Estimated by a model fitted to DFT

Fd-3m YNi2(111) on P6/mmm CoSn(0001) by ML-estimated r²SCAN+rVV10 -> work of separation per unit area 3.93 J/m2
Hf₃AlN (001) (Cmcm) deposited on Al₂TiO₅ (010) (Cmcm) by ML-estimated r²SCAN+rVV10 (remark: this method failed a lab check: work of separation) -> work of separation per unit area 1.98 J/m2
TiSi₂ (021) (Cmcm) deposited on ZnTe (110) (F4̄3m) by ML-estimated r²SCAN+rVV10 (remark: this method failed a lab check: work of separation) -> work of separation per unit area 0.65 J/m2
Co₂MnGa (110) (Fm3̄m) deposited on CaCrO₄ (101) (I4₁/amd) by ML-estimated r²SCAN+rVV10 (remark: this method failed a lab check: work of separation) -> work of separation per unit area 1.53 J/m2
Cu (100) (Fm3̄m) deposited on Na₂Te (111) (Fm3̄m) by ML-estimated r²SCAN+rVV10 (remark: this method failed a lab check: work of separation) -> work of separation per unit area 0.67 J/m2
ScGe (010) (Cmcm) deposited on CaF₂ (110) (Fm3̄m) by ML-estimated r²SCAN+rVV10 (remark: this method failed a lab check: work of separation) -> work of separation per unit area 1.01 J/m2
Pm-3m Pd3Sn(110) on P4/nmm LaSF(001) by ML-estimated r²SCAN+rVV10 (remark: this method failed a lab check: work of separation) -> work of separation per unit area 1.61 J/m2
YZn (110) (Pm3̄m) deposited on VB (010) (Cmcm) by ML-estimated r²SCAN+rVV10 -> work of separation per unit area 3.7 J/m2
MoO₂ (101̄) (P2₁/c) deposited on IrF₃ (011̄2) (R3̄c) by ML-estimated r²SCAN+rVV10 (remark: this method failed a lab check: work of separation) -> work of separation per unit area 1.96 J/m2
PbTe (111) (Fm3̄m) deposited on In₆WO₁₂ (0001) (R3̄) by ML-estimated r²SCAN+rVV10 -> work of separation per unit area 0.46 J/m2
KHgF₃ (100) (Pm3̄m) deposited on ZrO₂ (100) (Pca2₁) by ML-estimated r²SCAN+rVV10 -> work of separation per unit area 1.76 J/m2
Al (111) (Fm3̄m) deposited on Cu₃PSe₄ (010) (Pmn2₁) by ML-estimated r²SCAN+rVV10 (remark: this method failed a lab check: work of separation) -> work of separation per unit area 1.05 J/m2
In (101) (I4/mmm) deposited on Si₃Ge (110) (P4̄m2) [diamond structure (100)] by ML-estimated r²SCAN+rVV10 (remark: this method failed a lab check: work of separation) -> work of separation per unit area 1.66 J/m2
MgBe₂N₂ (0001) (P3̄m1) deposited on SrMnO₃ (111) (Pm3̄m) by ML-estimated r²SCAN+rVV10 -> work of separation per unit area 1.25 J/m2
TaIr₃ (110) (Pm3̄m) deposited on TiW (111) (Fd3̄m) [bcc (111)] by ML-estimated r²SCAN+rVV10 -> work of separation per unit area 6.7 J/m2
BeSe (110) (F4̄3m) deposited on BaO₂ (001) (I4/mmm) by ML-estimated r²SCAN+rVV10 -> work of separation per unit area 0.42 J/m2